| Compound | Space group | System | Method | Remark | Result |
|---|---|---|---|---|---|
| V4P2SbTe | P-6m2, no. 187 | - | ML-r²SCAN | - | bulk modulus 93 GPa |
| Tl(0001)/CaF2(111) | - | - | ML-r2SCAN+rVV10 with HSE06 band edges | - | electron Schottky barrier 3.21 eV |
| MgIn2Se4 | Imma | neutral Se vacancy, Se-rich | ML-r2SCAN+rVV10 | - | defect formation energy 2.03 eV |
| As3O2 (01-12) | R-3m, no. 166 | - | ML-vdW-DF-cx | - | work function φ 5.00 eV |
| Ca5LaAg6 (221) | Cmmm, no. 65 | - | an ML model of the study of adsorption in HSE06+D4 (starting from r2SCAN's structures) | - | ΔE_N* (HSE06+D4) -1.23 eV |
| RbCdP | P4/nmm | at 300 K | ML-r²SCAN | - | monoisotopic lattice thermal conductivity 2.13 W m-1 K-1 |
| Ta6Pd5W4Se25 | Cmcm, no. 63 | - | ML-r2SCAN+rVV10 | - | Drude plasma energy ħΩ_p 1.05 eV |
| junction between In0.3125Al0.6875P and In0.4375Al0.125Ga0.4375P, strained to GaP (110) | - | - | ML-HSE06 + spin-orbit coupling | this method failed a lab check | band offset VBM(In0.3125Al0.6875P) − VBM(In0.4375Al0.125Ga0.4375P) -0.34 eV |
| In2TiZr2Se6 | C2/m | - | ML-r2SCAN+rVV10 | - | bulk modulus 36.2 GPa |
| Ca2MnScO6 | P21/c | - | ML-r2SCAN+U | - | predicted energy gap 0.00 eV |
| Zr2TcCo (210) | Fm-3m, no. 225 | - | ML-r²SCAN | - | surface formation energy 2.43 J m-2 |
| CdSiO3 | Pnma, no. 62 | substitutional nitrogen on the oxygen site (N_O), under the most favorable growth conditions for the defect | ML-r2SCAN with HSE06 band edges | further charges may be stable | formation energy (EF = Eg/2) 2.92 eV |
| Li4Ca2MgSi2N6 | C2/m, no. 12 | substitutional manganese on the magnesium site (Mn_Mg) | ML-r2SCAN with HSE06 band edges | further charges may be stable | (−1/0) acceptor level above the valence band 4.37 eV |
| Hf7SnO16 | P-1 | Au on Hf's site, in the growth that favours it most | ML-r2SCAN with HSE06 band edges | further charges may be stable | formation energy (EF = Eg/2) 2.37 eV |
| fcc Pt | - | isolated Hf impurity | ML-r²SCAN | - | solution enthalpy referenced to the pure solute element -4.50 eV |
| NbPt3Si | P4/nmm | - | ML-r²SCAN | - | bulk modulus 241 GPa |